# Machine-learning estimates for materials that may not exist

When P2$_{1}$/m ZrSe$_{3}$(001) grown on P2$_{1}$2$_{1}$2$_{1}$ Ag$_{2}$SiO$_{3}$(010), lattice match 2 is calculated with ML-r²SCAN+rVV10 (remark: this method failed a lab check), the work of separation is 0.5 J/m2.
We ran ML-r2SCAN meta-GGA on the (041) surface of Ti2PtB2 (Cmmm) and found that its work function is 4.4 eV.
We ran ML-HSE06 + spin-orbit coupling on the junction between Ge$_{0.78125}$Si$_{0.21875}$ and Ge$_{0.15625}$Si$_{0.84375}$, strained to Ge (001) (remark: this method failed a lab check) and found that its valence band offset ΔE$_{v}$ (positive if lower in Si$_{0.84375}$Ge$_{0.15625}$) is 0.3 eV.
When a Pt substitutional on S (Pt$_\text{S}$) in Li$_{2}$BeGeS$_{4}$ (I$\bar{4}$) is calculated with ML-HSE06 hybrid DFT (remark: further charges may be stable), the (0/−1) defect level above the top of the valence band is 2.7 eV.
We ran ML-r²SCAN with HSE06's shift on amorphous Ti$_{15.1}$Hf$_{14.4}$Ta$_{3.3}$O$_{67.2}$ (remark: a learned potential made the glass; this method failed a lab check) and found that its predicted Tauc gap is 4.2 eV.
We ran ML-r2SCAN meta-GGA on amorphous nickel-tantalum-silicon (70 at.% Ni, 7 at.% Ta and 23 at.% Si) (remark: a learned potential made the glass) and found that its density is 8.9 g/cm3.
When the BP$_{2}$ bilayer is calculated with ML-r²SCAN+rVV10 (remark: this method failed a lab check), the work of separation is 0.38 J/m2.
We ran ML-r2SCAN meta-GGA on Nb$_{2}$RhAg (Cmcm) and found that its plasma energy is 4.2 eV.
When YInTeS (P63/mcm) is calculated with ML-r²SCAN+rVV10, the shear modulus is 23 GPa.
We ran ML-r2SCAN meta-GGA on Pb$_{3}$MnRu$_{2}$ (P4/mmm) and found that its enthalpy of formation is 0.2 eV/atom.
We ran ML-HSE06 hybrid DFT on VO$_{3}$ (100) (P$\bar{1}$) (from the bulk band edges) and found that its E$_{vac}$ − E$_{VBM}$ is 8.5 eV.
We ran ML-HSE06 + spin-orbit coupling on the junction between MgS$_{0.4375}$Se$_{0.4375}$Te$_{0.125}$ and In$_{0.25}$Al$_{0.75}$As$_{0.5625}$Sb$_{0.4375}$, strained to InP (001) (remark: this method failed a lab check) and found that its conduction band offset ΔE$_{c}$ (positive if lower in MgS$_{0.4375}$Se$_{0.4375}$Te$_{0.125}$) is 0.1 eV.